crystal; symmetry; system; functional; remark; result
Ti3SiS8; Cmme; -; ML-r2SCANh; -; total (electronic + ionic) dielectric constant 24
ilmenite-structured MgTiO3(0001)–Os(0001) interface; -; -; ML-r2SCAN+rVV10 with HSE06 band edges; -; electron injection barrier 2.1 eV
corundum-type Cr2O3(0001)/tetragonal VNi3(112); -; -; ML-r2SCAN+rVV10; this method failed a lab check; ideal work of separation 2.7 J/m^2
ScH2 on AlN(10-10); -; -; ML-r2SCAN with HSE06 band edges; this method failed a lab check; electron injection barrier 2.3 eV
a-Ti0.6Sc0.4O1.8 deposited on GaN; -; -; ML-r2SCAN with hybrid band edges; "a learned potential made the glass; this method failed a lab check"; conduction-edge offset (barrier for electrons) 0.9 eV
NaCaHF2; P4/nmm; -; ML-DFT-r2SCAN; -; electron effective mass m* 0.9 mₑ
90ZrO2–6CaO–4GeO2 glass (mol%); -; -; ML-r2SCAN+rVV10; a learned potential made the glass; ΔEf -3.6 eV atom⁻¹
Tb2Pr2Mn4FeIr2; Aea2, no. 41; -; ML-r2SCAN, quasi-harmonic to first order; -; direction-averaged linear expansion coefficient αL(300 K) computed with the r2SCAN functional 11 ×10⁻⁶ K⁻¹
Ba6PtAgAu2 (14-50) surface; R3, no. 146; -; ML-DFT-r2SCAN; -; γ_surf 0.4 J/m^2
orthorhombic Au2O3(010)/triclinic In4Sn3O12(001); -; -; ML-r2SCAN+rVV10; this method failed a lab check; ideal work of separation 1.7 J/m^2
SrAl2S4; Cccm, no. 66; -; ML-DFT-r2SCAN; -; isotope-pure κph at T = 300 K, averaged over directions (BTE, r2SCAN) 4 W m-1 K-1
largely disordered RuSr/a-HfSiO4; -; -; ML-DFT-r2SCAN; a learned potential made the glass; unrelaxed Wad 2.8 J/m^2
LaRhCu; P3m1, no. 156; -; ML-DFT-r2SCAN; -; shear modulus G 19 GPa
LiIn3AlAs3Se2 (1 1 0) surface; Imm2, no. 44; -; ML-r2SCAN+rVV10; -; γ_surf 0.7 J/m^2
CuLa2AlTe4; I-4, no. 82; temperature: 300; ML-DFT-r2SCAN; -; isotope-pure κph at T = 300 K, averaged over directions (BTE, r2SCAN) 0.9 W m-1 K-1
Si0.85Sr0.15O0.396N0.969 glass; -; -; ML-r2SCAN+rVV10; a learned potential made the glass; ΔEf -1.6 eV atom⁻¹
orthorhombic Ir2Si(100)/cubic YZn(111); -; -; ML-r2SCAN+rVV10; this method failed a lab check; ideal work of separation 4.9 J/m^2
Ba24Zr2AgSb4C2; C2/m; -; ML-r2SCAN+rVV10; -; formation enthalpy -0.3 eV atom⁻¹
LaTaO4; P2/c, no. 13; O vacancy; ML-DFT-HSE06; further charges may be stable; (0/1-) defect level above the top of the valence band 5.1 eV
bilayer PbAs2Te4; -; -; ML-r2SCAN+rVV10; this method failed a lab check; W_sep 0.34 J/m^2
ZnCrO4; Cmcm, no. 63; Al-on-Zn substitution; ML-r2SCAN with HSE06 band edges; further charges may be stable; (1+/0) defect level above the top of the valence band 2.6 eV
ZrNi2Ga on InGaAs2(001); -; -; ML-DFT-r2SCAN; -; specific interface energy γi 0.3 J/m^2
Sc2TiGa9; P4/mmm, no. 123; -; ML-DFT-r2SCAN; -; intraband plasma frequency 5.8 eV
Cr(110) on Ca-ended CaSnO3(010) (orthorhombic perovskite structure); -; -; ML-r2SCAN+rVV10 with HSE06 band edges; -; electron injection barrier 0.1 eV